# Neural-network predictions for known or invented materials (not simulated directly)

When the (100) surface of Cs2Sn2O3 in P213 is calculated with ML-r2SCAN, the ionization energy is 3.0 eV.